Estimates, from a fitted model

# ML-estimated hardness [HV]; ML-estimated volume per atom [Å³]; ML-estimated bulk modulus K [gigapascals]; ML-estimated enthalpy of formation [eV/atom]; ML-estimated melting point [K]
TlGa | 41 24 40 0.00 441
Ti2N0.73Sn0.27C | 900 11.3 210 -1.27 2470
ordered Hf0.5Zr0.5Ta0.5Nb0.5O2 (Fm-3m, cubic) | 1200 12.6 210 -2.66 2332
GePt5 (R32) | 320 15.1 250 -0.19 1450
Pd0.9Pt2.1 | 78 14.9 260 -0.01 1871
FeGaMgS4 | 320 21 60 -1.03 1357
CeCsEuS3 | 190 31 37 -2.23 1761
Ba0.95Yb0.05 | 37 62 10 -0.04 938